ML-r²SCAN predicts that a VTi gate electrode on a-HfO2 (remark: a learned potential made the glass) has an ideal work of separation with unrelaxed surfaces of 4.03 J/m².